Q: What does ML-DD-r²SCANH give for monoclinic ScYO3 [#5]?
A: The estimated Eg is 6.86 eV.